Machine-learning estimates, not calculations

Diffusion of interstitial Hf in cubic boron arsenide (space group F-43m) (zinc-blende, singly positive) was studied in estimated DFT (r2SCAN), where its migration barrier equals 2.69 eV.

Within ML-estimated hybrid DFT (HSE06), diffusion of interstitial Si in hexagonal gallium nitride (space group P6_3mc) (wurtzite, net charge 0) is found to have a migration barrier of 1.26 eV.

Diffusion of interstitial W in cubic gallium phosphide (space group F-43m) (zinc-blende, doubly positive) was studied in ML-estimated DFT (r2SCAN), where its migration barrier equals 1.19 eV.

Va_As-mediated C_As diffusion in cubic gallium arsenide (space group F-43m) (zinc-blende, doubly negative) was studied in ML-hybrid DFT (HSE06), where its migration barrier equals 2.56 eV.

Mn migration by the interstitial mechanism in Al2O3 (space group R-3c) (corundum, charge +4) was studied in ML-DFT (r2SCAN), where its migration barrier equals 3.67 eV.

Diffusion of interstitial Sr in cubic silicon carbide (space group F-43m) (3C, doubly positive) was studied in ML-predicted DFT (r2SCAN), where its migration barrier equals 2.16 eV.

Diffusion of interstitial Ag in trigonal germania (space group P3_121) (α-quartz, doubly positive) was studied in surrogate DFT (r2SCAN), where its migration barrier equals 0.28 eV.

Va_Ti-mediated Ba_Ti diffusion in tetragonal titanium dioxide (space group I4_1/amd) (anatase, net charge -6) was studied in ML-predicted DFT (r2SCAN), where its migration barrier equals 2.31 eV.

Na migration by the vacancy mechanism in NiSi2 (space group Fm-3m) (fluorite-type, on Si's site, paired with a vacancy of Si) was studied in ML-predicted DFT (r2SCAN), where its migration barrier equals 2.14 eV.

Zr migration by the interstitial mechanism in La2O3 (space group P-3m1) (hexagonal, charge +2) was studied in ML-DFT (r2SCAN), where its migration barrier equals 1.7 eV.

Within ML-estimated DFT (r2SCAN), diffusion of interstitial Zn in trigonal silica (space group P3_221) (α-quartz, singly positive) is found to have a migration barrier of 0.08 eV.

Diffusion of interstitial N in tetragonal STO (space group I4/mcm) (tetragonal, triply negative) was studied in estimated hybrid DFT (HSE06), where its migration barrier equals 1.62 eV.

Diffusion of interstitial Co in cubic ordered Si0.5Ge0.5 (space group F-43m) (ordered zinc-blende, singly positive) was studied in ML-predicted DFT (r2SCAN), where its migration barrier equals 0.61 eV.

Diffusion of interstitial Fe in cubic carbon (space group Fd-3m) (diamond-cubic, doubly positive) was studied in estimated DFT (r2SCAN), where its migration barrier equals 2.09 eV.

Within surrogate DFT (r2SCAN), diffusion of interstitial Al in cubic zinc telluride (space group F-43m) (zinc-blende, singly positive) is found to have a migration barrier of 0.97 eV.

Diffusion of interstitial Au in cubic aluminum arsenide (space group F-43m) (zinc-blende, singly negative) was studied in ML-predicted DFT (r2SCAN), where its migration barrier equals 0.71 eV.

Within ML-predicted hybrid DFT (HSE06), Ni migration by the vacancy mechanism in In2O3 (space group Ia-3) (bixbyite, on In's site, paired with a vacancy of In, charge -2) is found to have a migration barrier of 2.16 eV.

Ta migration by the interstitial mechanism in ZrO2 (space group P42/nmc) (tetragonal, charge +3) was studied in ML-estimated hybrid DFT (HSE06), where its migration barrier equals 2.37 eV.

Diffusion of interstitial Pt in cubic cadmium telluride (space group F-43m) (zinc-blende, net charge 0) was studied in surrogate hybrid DFT (HSE06), where its migration barrier equals 0.69 eV.

Within estimated DFT (r2SCAN), diffusion of interstitial Pt in rhombohedral lithium tantalate (space group R3c) (rhombohedral, singly positive) is found to have a migration barrier of 1.6 eV.

Within ML-estimated DFT (r2SCAN), Be migration by the vacancy mechanism in ZrN (space group Fm-3m) (rock-salt, on Zr's site, paired with a vacancy of Zr) is found to have a migration barrier of 2.68 eV.

Au migration by the interstitial mechanism in YF3 (space group Pnma) (orthorhombic, charge -1) was studied in estimated DFT (r2SCAN), where its migration barrier equals 0.92 eV.

Diffusion of interstitial C in cubic zinc selenide (space group F-43m) (zinc-blende, net charge 0) was studied in ML-estimated hybrid DFT (HSE06), where its migration barrier equals 1.1 eV.

Within surrogate DFT (r2SCAN), diffusion of interstitial Mo in rhombohedral LAO (space group R-3c) (rhombohedral, doubly positive) is found to have a migration barrier of 1.61 eV.

Within ML-estimated DFT (r2SCAN), C migration by the vacancy mechanism in Y3Al5O12 (space group Ia-3d) (garnet, on O's site, paired with a vacancy of O, charge -2) is found to have a migration barrier of 3.46 eV.

Diffusion of interstitial Ta in cubic calcium fluoride (space group Fm-3m) (fluorite-type, singly positive) was studied in ML-DFT (r2SCAN), where its migration barrier equals 1.64 eV.

Within surrogate DFT (r2SCAN), Sr migration by the vacancy mechanism in MgO (space group Fm-3m) (rock-salt, on Mg's site, paired with a vacancy of Mg, charge -2) is found to have a migration barrier of 2.56 eV.

B migration by the interstitial mechanism in Y2O3 (space group Ia-3) (bixbyite, charge +3) was studied in estimated DFT (r2SCAN), where its migration barrier equals 2 eV.

Diffusion of interstitial C in hexagonal aluminum nitride (space group P6_3mc) (wurtzite, net charge +4) was studied in estimated DFT (r2SCAN), where its migration barrier equals 2 eV.

Within ML-estimated DFT (r2SCAN), diffusion of interstitial Sc in hexagonal silicon nitride (space group P6_3/m) (β-phase, triply positive) is found to have a migration barrier of 0.35 eV.

Diffusion of interstitial S in orthorhombic hafnia (space group Pca2_1) (polar orthorhombic, net charge 0) was studied in estimated DFT (r2SCAN), where its migration barrier equals 0.98 eV.

Within surrogate DFT (r2SCAN), diffusion of interstitial Pd in cubic zinc sulphide (space group F-43m) (zinc-blende, triply positive) is found to have a migration barrier of 0.8 eV.